A machine-learned model estimated all of the following values to approximate the stated functional; they are not calculations or measurements. Some random noise has been added.

If you need the defect-defect binding energy for a complex of Cd at a site normally held by Ge and the Au_Si substitutional defect at nearest-neighbour separation in SiGe, ordered as zinc blende (the real alloy is random) (remark: all defects neutral), ML-estimated HSE06 gives 1.3 eV.
ML-estimated HSE06 total binding energy (energy released on assembling the neutral cluster from isolated neutral defects) for the Sb2GaV cluster in Si (Fd-3m): 4.50 eV.
For SiGe, ordered as zinc blende (the real alloy is random) containing the W_Ge substitutional defect and an interstitial Li atom as nearest neighbours, ML-estimated HSE06 gives the binding energy (neutral pair relative to its separate neutral parts, positive if bound) as 1.39 eV.
In the ML-estimated HSE06 description of a complex of Ca on a host lattice site and Cu on the Ge sublattice at nearest-neighbour separation in germanium, the pair stabilization energy (energy saved by combining two neutral defects into a neutral complex) is 2.2 eV.
With the ML-estimated HSE06 functional, the binding energy (neutral pair relative to its separate neutral parts, positive if bound) for the 1NN complex of an extra Ti atom between lattice sites with B at a site normally held by Si in silicon works out to about 1.46 eV.
The short answer is that the ML-estimated HSE06 interstitial trapping energy (energy before capture minus energy after, neutral charge states throughout) for a cluster of one Zn substituted next to a vacancy in Si with B at an interstitial site attached is about 5.8 eV.
Density functional theory with ML-estimated HSE06 puts the total vacancy-dopant binding energy for a single AlSb2V defect in germanium (remark: all defects neutral) at 3.88 eV.
